- tetragonal Rb<sub>2</sub>LiAsSe<sub>4</sub> (space group I-4, No. 82): ML-r2SCAN+rVV10 shifted to the HSE06 gap predicted absorption onset relative to the band gap 0.41 eV
- monoclinic Li<sub>8</sub>FeNiPb<sub>2</sub>O<sub>12</sub> (space group Pm, No. 6): ML-r2SCAN+U shifted to the HSE06 gap predicted absorption onset relative to the band gap 0.24 eV
- triclinic Cs<sub>2</sub>UAtSe<sub>5</sub> (space group P1, No. 1): ML-r2SCAN+rVV10 shifted to the HSE06 gap predicted absorption onset relative to the band gap 0.09 eV
- N18H24I2 (space group P2/m): ML-r2SCAN+rVV10 shifted to the HSE06 gap predicted absorption onset relative to the band gap 0.16 eV
- triclinic Sr<sub>5</sub>Cu<sub>2</sub>Ir<sub>2</sub>O<sub>12</sub> (space group P1, No. 1): ML-r2SCAN shifted to the HSE06 gap predicted absorption onset relative to the band gap 0.06 eV
- Ti2Pd2SnGe (space group Pm): ML-r2SCAN shifted to the HSE06 gap predicted absorption onset relative to the band gap 0.53 eV
- monoclinic RbZn<sub>4</sub>(BO<sub>3</sub>)<sub>3</sub> (space group P2/c, No. 13): ML-r2SCAN shifted to the HSE06 gap predicted absorption onset relative to the band gap 0.59 eV
- tetragonal AgMgPS<sub>4</sub> (space group I-4, No. 82): ML-r2SCAN shifted to the HSE06 gap predicted absorption onset relative to the band gap 0.24 eV
- monoclinic Rb<sub>4</sub>SiO<sub>4</sub> (space group P2<sub>1</sub>/c, No. 14): ML-r2SCAN shifted to the HSE06 gap predicted absorption onset relative to the band gap 0.94 eV
- orthorhombic Rb<sub>2</sub>MoO<sub>3</sub>(TeO<sub>3</sub>) (space group Pnma, No. 62): ML-r2SCAN shifted to the HSE06 gap predicted absorption onset relative to the band gap 0.07 eV
- rhombohedral LiAgPd<sub>2</sub>F<sub>6</sub> (space group R3, No. 146): ML-r2SCAN shifted to the HSE06 gap predicted absorption onset relative to the band gap 0.06 eV
- tetragonal Rb<sub>7</sub>P<sub>7</sub>H<sub>14</sub>Se<sub>2</sub>N<sub>36</sub> (space group I-4, No. 82): ML-r2SCAN+rVV10 shifted to the HSE06 gap predicted absorption onset relative to the band gap 0.29 eV
- triclinic C<sub>14</sub>H<sub>16</sub>O<sub>5</sub> (space group P-1, No. 2): ML-r2SCAN+rVV10 shifted to the HSE06 gap predicted absorption onset relative to the band gap 0.04 eV
- trigonal KNaSF<sub>6</sub> (space group P312, No. 149): ML-r2SCAN shifted to the HSE06 gap predicted absorption onset relative to the band gap 0.04 eV
- triclinic Co<sub>3</sub>B<sub>2</sub>Si<sub>4</sub>O<sub>14</sub> (space group P-1, No. 2): ML-r2SCAN+U shifted to the HSE06 gap predicted absorption onset relative to the band gap 0.21 eV
- Ac3La3GdYO11 (space group P1): ML-r2SCAN shifted to the HSE06 gap predicted absorption onset relative to the band gap 0.19 eV
- MnCd2Si2Pb2O9 (space group P-421m): ML-r2SCAN shifted to the HSE06 gap predicted absorption onset relative to the band gap 0.53 eV
- C18H20N8S2Pd (space group P-1): ML-r2SCAN+rVV10 shifted to the HSE06 gap predicted absorption onset relative to the band gap 0.09 eV
- monoclinic Ge<sub>2</sub>IBr<sub>3</sub> (space group C2/m, No. 12): ML-r2SCAN+rVV10 shifted to the HSE06 gap predicted absorption onset relative to the band gap 0.31 eV
- tetragonal SmGeO<sub>4</sub> (space group I4<sub>1</sub>/a, No. 88): ML-r2SCAN+U shifted to the HSE06 gap (remark: 4f levels left out) predicted absorption onset relative to the band gap 0.08 eV
- monoclinic LiNbCl<sub>6</sub> (space group C2/c, No. 15): ML-r2SCAN+rVV10 shifted to the HSE06 gap predicted absorption onset relative to the band gap 0.10 eV
- tetragonal Cs<sub>3</sub>ZnCl<sub>5</sub> (space group I4/mcm, No. 140): ML-r2SCAN+rVV10 shifted to the HSE06 gap predicted absorption onset relative to the band gap 0.13 eV
- monoclinic AlP<sub>2</sub> (space group C2/c, No. 15): ML-r2SCAN shifted to the HSE06 gap predicted absorption onset relative to the band gap 0.65 eV
- Cs2SePdCl6 (space group Fm-3m): ML-r2SCAN+U+rVV10 shifted to the HSE06 gap predicted absorption onset relative to the band gap 0.36 eV
- cubic Be<sub>4</sub>In<sub>6</sub>O<sub>12</sub>Se (space group I-43m, No. 217): ML-r2SCAN shifted to the HSE06 gap predicted absorption onset relative to the band gap 0.01 eV
- hexagonal SrV<sub>2</sub>O<sub>6</sub> (space group P6<sub>3</sub>/mcm, No. 193): ML-r2SCAN shifted to the HSE06 gap predicted absorption onset relative to the band gap 0.17 eV
- monoclinic Li<sub>2</sub>PuMnF<sub>8</sub> (space group P2/m, No. 10): ML-r2SCAN+U+rVV10 shifted to the HSE06 gap predicted absorption onset relative to the band gap 0.09 eV
- HfAs2S7 (space group Fddd): ML-r2SCAN+rVV10 shifted to the HSE06 gap predicted absorption onset relative to the band gap 0.25 eV
- Pa12Mn2Tl12V3Cl51 (space group C2/m): ML-r2SCAN+U+rVV10 shifted to the HSE06 gap predicted absorption onset relative to the band gap 0.28 eV
- tetragonal MgAl<sub>2</sub>Se<sub>4</sub> (space group I-42m, No. 121): ML-r2SCAN shifted to the HSE06 gap predicted absorption onset relative to the band gap 0.16 eV
- C10H6Cl6AgAs2 (space group C2/c): ML-r2SCAN+rVV10 shifted to the HSE06 gap predicted absorption onset relative to the band gap 0.10 eV
- tetragonal Cs<sub>2</sub>K<sub>3</sub>P<sub>5</sub> (space group P4, No. 75): ML-r2SCAN+rVV10 shifted to the HSE06 gap predicted absorption onset relative to the band gap 0.13 eV